Machine-learning estimates, not calculations

| formula | space group | case | theory | remark | result |
|---|---|---|---|---|---|
| bixbyite In2O3 | Ia-3 | complex of a Hf atom occupying an In site and Te at an O site | ML-predicted HSE06 | shallow levels aren't counted | E_C − ε(+3/+1) 1.59 eV |
| Si | Fd-3m | Zr migration by the interstitial mechanism, diamond-cubic, charge +1 | surrogate HSE06 | - | migration barrier 2.42 eV |
| theta-Al2O3 | - | nearest-neighbor pair of an extra, interstitial chromium atom and sodium on the aluminum site | ML-predicted HSE06 | - | binding energy with pair and constituents neutral 7.75 eV |
| alpha-quartz SiO2 | - | Be_Si-Nb_Si complex | estimated HSE06 | - | fixed-charge binding energy (q = 0) 1.75 eV |
| sinoite (Si2N2O) | - | 1NN complex of one Cl atom in place of a host N atom with F on the N sublattice | surrogate HSE06 | - | binding energy for E_F pinned at the conduction band's bottom -0.6 eV |
| ZnS | F-43m | nickel migration by the vacancy mechanism, zinc-blende, on Zn's site, paired with a vacancy of Zn, charge -2 | ML-predicted r2SCAN | - | migration barrier 1.4 eV |
| monoclinic HfO2 | - | Li interstitial with a vacant O site as its nearest neighbour | ML-predicted HSE06 | - | complex binding energy, v_O(0) + Li_i(+1) → v_O–Li_i(+1) 0.69 eV |
| GaSb-I | - | substitutional C on the Ga site immediately neighbouring the P_Ga substitutional defect | ML-HSE06 | shallow levels aren't counted | transition level above valence band (0/-1) 0.68 eV |
| zinc-blende AlAs | - | C interstitial directly beside the P_Al substitutional defect | ML-predicted HSE06 | shallow levels aren't counted | -1/-2 level relative to the VBM 2.02 eV |
| wurtzite GaN | - | Fe at a site normally held by Ga directly beside interstitial Mn | ML-estimated HSE06 | shallow levels aren't counted | distance of the +2/+1 level below the conduction band 1.84 eV |
| monoclinic ZrO2 | - | missing Zr atom beside S on the O site | ML-estimated HSE06 | - | binding energy (positive if they attract) (between neutral defects) 5.05 eV |
| cassiterite (SnO2) | - | Cu on Sn's site next to Si on Sn's site | ML-HSE06 | shallow levels aren't counted | (0/-1) level measured from the valence band maximum 1.07 eV |
| rhombohedral LaAlO3 | - | yttrium at a lanthanum site beside bromine replacing an oxygen atom | ML-estimated HSE06 | - | equilibrium binding energy at the valence band's top 0.15 eV |
| bulk hexagonal BN | - | nearest-neighbour pair of Si at a site normally held by B and a single P atom replacing B | estimated HSE06 | - | binding energy when E_F lies at the valence band's top -1.83 eV |
| rutile (TiO2) | - | complex of a Co interstitial and an extra, interstitial K atom | ML-predicted HSE06 | shallow levels aren't counted | ε(+3/+2) above the valence band maximum 2.21 eV |
| tetragonal SnO | - | silicon substituting for tin beside a chlorine atom occupying an oxygen site | ML-predicted HSE06 | - | binding energy (positive if they attract) (Fermi level at the valence band's top) 0.14 eV |
| bulk 2H-WSe2 | - | Be on W's site next to P on Se's site | ML-estimated HSE06 | shallow levels aren't counted | position of the 0/-1 level above the VBM 0.32 eV |
| wurtzite AlN | - | one Mo atom in place of a host Al atom in the first coordination shell of substitutional W on the Al site | ML-estimated HSE06 | - | fixed-charge binding energy (q = +6) -3.58 eV |
| bixbyite Y2O3 | - | nearest-neighbor pair of Sr replacing an Y atom and F in place of one O atom | ML-HSE06 | - | binding energy for F_O(+1) + Sr_Y(0) → F_O–Sr_Y(+1) 0.33 eV |
| β-Si3N4 | - | diffusing C interstitials, q = +2 | ML-predicted r2SCAN | - | diffusion barrier 1.02 eV |
| C | Fd-3m | N on C's site next to vanadium (V, which isn't a vacancy) on C's site | estimated HSE06 hybrid DFT | shallow levels aren't counted | (0/−1) thermodynamic transition level above the valence band edge 4.57 eV |
| diamond-cubic Ge | Fd-3m | nearest-neighbor pair of S in place of one Ge atom and Pt on the Ge site | estimated HSE06 | - | binding energy (positive if they attract) (Pt_Ge(-1) + S_Ge(0) → Pt_Ge–S_Ge(-1)) 1.25 eV |
| tetragonal SrTiO3 | - | complex of a Ga_O substitution and a K_i interstitial | surrogate HSE06 | - | defect-pair binding energy for Ga_O(+1) + K_i(+1) → Ga_O–K_i(+2) 0.03 eV |
| zinc-blende InP | - | interstitial Cr atom and Cl on the P sublattice on neighbouring sites | surrogate HSE06 | - | binding energy associated with Cl_P(+1) + Cr_i(0) → Cl_P–Cr_i(+1) 0.5 eV |
| 4H-SiC | - | As in place of one Si atom paired with Au replacing a C atom | surrogate HSE06 | - | binding energy (positive if they attract) (As_Si(+1) + Au_C(-1) → As_Si–Au_C(0)) 1.35 eV |
| GeO2 | P3121 | Ag atom at an interstitial site carrying total charge +2, α-quartz | estimated r2SCAN | - | activation energy for migration 0.25 eV |
| zinc-blende BAs | - | Ti_B bound to a nearest-neighbour B vacancy in the +1 charge state | surrogate HSE06 | - | migration barrier 4.1 eV |
| hexagonal La2O3 | - | nearest-neighbour configuration of N substituting for O and the Nb-on-La substitution | estimated HSE06 | - | complex binding energy for total charge +4 0.45 eV |
| rock-salt MgO | - | Ga_Mg-Y_Mg pair | surrogate HSE06 | shallow levels aren't counted | energy of the +2/0 transition above the valence band top 5.13 eV |
| GaAs | F-43m | Fe on interstitial sites in charge state +2, zinc-blende | ML-r2SCAN | - | long-range migration barrier 0.57 eV |
| crystalline InGaZnO4, with Ga and Zn ordered in rows | - | aluminum at an indium site paired with scandium in place of one gallium atom | ML-HSE06 | shallow levels aren't counted | thermodynamic charge transition level (+1/0) from the valence band 0.1 eV |
| zincite (ZnO) | - | Ga on Zn's site next to Ta on Zn's site | ML-predicted HSE06 | shallow levels aren't counted | +3/+2 ionization level above the VBM 1.78 eV |